This document contains no calculations or measurements, only machine-learned estimates of what each named method would give. Some random noise has been added.

Here the energy of segregation (dopant at the optimal interface site minus dopant in the semiconductor) for an interstitial Cl atom at the interface that Ge (100) forms with La5Si3 (relaxed from COD 1531377) (remark: an idealized interface) is given by ML-predicted r2SCAN as -4.5 eV.
Within ML-predicted r2SCAN, the segregation energy (dopant energy at the best interface site minus that inside the semiconductor) for an interstitial Ni atom at the buried interface of Sr5Ge3-covered SiGe (100) (remark: an idealized interface) comes to -1.2 eV.
Checked the ML-predicted r2SCAN energy of segregation (dopant at the optimal interface site minus dopant in the semiconductor) for an interstitial Cl atom at the SiGe (100) face beneath a layer of Ti2N (remark: an idealized interface) and got -2.42 eV.
At the ML-predicted r2SCAN level, the segregation energy (best interface site versus semiconductor bulk, negative values favour pile-up) for the Li/SiGe (100) heterointerface hosting substitutional N on the Si site (remark: an idealized interface) is -2.8 eV.
If you need the interfacial dopant segregation energy for an interface between amorphous Ta0.8Zr0.2O2.4 and SiGe3 (001) containing interstitial Hf (remark: an idealized interface; a learned potential made the glass), ML-predicted r2SCAN gives about -7.0 eV.
The segregation energy (dopant energy at the best interface site minus that inside the semiconductor) obtained with ML-predicted r2SCAN for an extra Al atom between lattice sites at the interface of Si (111) with an overlayer of ScPd3 (relaxed from COD 1523568) (remark: an idealized interface) is -4.15 eV.
The ML-predicted r2SCAN result for the segregation energy (negative when the best interface site is more stable than a site inside the semiconductor) of an interface between amorphous Y0.8Ta0.2O1.7 and SiGe3 (001) containing interstitial Cu (remark: an idealized interface; a learned potential made the glass) is -0.89 eV.
In the case of substitutional Se on the Si site placed at the TaB2-on-Si (111) interface (remark: an idealized interface), the energy of segregation (dopant at the optimal interface site minus dopant in the semiconductor) from ML-predicted r2SCAN is -2.2 eV.
System: substitutional Bi on the Ge site placed at the PdSi-on-Ge (111) interface (remark: an idealized interface); functional: ML-predicted r2SCAN; segregation energy per dopant atom: -1.2 eV.
System: B on the Si sublattice where HfSi (FeB type) meets SiGe (110) (remark: an idealized interface); functional: ML-predicted r2SCAN; solute segregation energy (energy with the dopant at its preferred interface site less that with it in the semiconductor): about -1.3 eV.
At the ML-predicted r2SCAN level, the interface segregation energy (referenced to the dopant inside the semiconductor, negative if the best interface site attracts it) for a single Zn interstitial in the interfacial region of Pt2Ge (Fe2P type)/Si (100) (remark: an idealized interface) is -2.51 eV.
Checked the ML-predicted r2SCAN interfacial segregation energy for an interface between YCu2 and SiGe (100) containing an extra Hf atom between lattice sites (remark: an idealized interface) and got -2.9 eV.
At the ML-predicted r2SCAN level, the segregation energy per dopant atom for the Co_i defect at the buried interface of CaGe2-covered Si (111) (remark: an idealized interface) is -0.9 eV.
The segregation energy (final minus initial energy as the dopant leaves the semiconductor interior for the best interface site) obtained with ML-predicted r2SCAN for the Zn_Si substitutional defect at the plane of contact between BeAu and Si (111) (remark: an idealized interface) is -1.3 eV.
The best-site segregation energy for the Sc interstitial at an interface site in the NbCo2Ga/Si (100) stack (remark: an idealized interface), according to ML-predicted r2SCAN, is -3.7 eV.
